Properties predicted by machine learning for possibly hypothetical materials.

NaYMo2O8 (Pbam) by ML-r2SCAN+U shifted to the HSE06 gap → n at 589 nm 2.02